Rough figures, taken from calculations and perturbed at random.

Q: What is the approximate DFT-HSE06 dopant energy at the interface relative to that in bulk Si0.5Ge0.5 for Se in place of Ge or Si at the interface of Si0.5Ge0.5 on Si(001) (1.69×10¹⁴ per cm²) (remark: the alloy is an ordered stand-in)? A: -0.05 eV.
Approximate DFT-HSE06 predicts the E_m (3D) for H_i migration in yttrium oxide fluoride (R-3m, rhombohedral, q=-1) to be 1.35 eV.
The approximate DFT-HSE06 functional places the binding energy for neutral pair from neutral constituents (energy cost of separating the pair) for a complex of phosphorus-site oxygen and a gallium-site vacancy (O_P–V_Ga) in gallium monophosphide (remark: v_Ga can rearrange into a lower defect) at about 2.89 eV.
As for vacancy-assisted diffusion of substitutional chlorine on oxygen sites in tin(II) oxide (P4/nmm, tetragonal, q=+1), the energy of the highest saddle point for an impurity jump with approximate DFT-HSE06 comes out at 0.70 eV.
Approximate r2SCAN+rVV10 with HSE06 band edges predicts the E_F − E_v at the interface for a P-3m1 silver subfluoride (10-10) contact to Fm-3m rubidium sulfide (110) (remark: this method failed a lab check: a barrier's change between two metals on one substrate) to be about 1.44 eV.
The approximate r2SCAN (Ansatz) data give the energy of segregation per defect for the Co Σ5(310) GB with P and B interstitials at sites 1 and 3, respectively as -1.5 eV.
The entry for a complex of oxygen-site fluorine and an oxygen-site vacancy (F_O–V_O) in monoclinic hafnium(IV) oxide records the approximate PBE0 binding energy for F_O× + V_O′ ⇌ (F_O–V_O)′ (energy cost of separating the pair) as 0.24 eV.
The approximate PBE0 number for the binding energy for F_O• + Si_Ge× ⇌ (F_O–Si_Ge)• (energy cost of separating the pair) of a complex of oxygen-site fluorine and germanium-site silicon (F_O–Si_Ge) in argutite (germanium(IV) oxide) is 0.2 eV.
In the approximate PBE0 description of Ba on Hf's site next to Ti on Hf's site in monoclinic HfO2 (P21/c), the ε(2−/3−) − E_v is 5.14 eV.
Approximate DFT-HSE06 | a complex of aluminum-site yttrium and an aluminum-site vacancy (Y_Al–V_Al) in alpha-aluminum(III) oxide (remark: Y_Al–v_Al can rearrange into a lower defect; v_Al can rearrange into a lower defect) | binding energy for neutral pair from neutral constituents (energy cost of separating the pair) | 1.5 eV
The entry for B_i migration in zinc monoselenide (q=+3) records the approximate DFT-HSE06 E_m (3D) as about 0.91 eV.
When monolayer tungsten sulfoselenide stacked on monolayer antimony telluride (remark: this method failed a lab check: barrier for holes) is treated with approximate r2SCAN+rVV10 with HSE06 band edges, the valence-band offset (Sb2Te3 minus WSeS) is about 0.68 eV.
Checked the approximate DFT-r2SCAN vacancy formation energy (VFE) for Re migration by the vacancy mechanism in Cu (Fm-3m, fcc, on Cu's site, paired with a vacancy of Cu) (remark: The lowest form has the vacancy as far from the guest as the definition allows, so they may repel, and be kept together only by the definition) and got 1.1 eV.
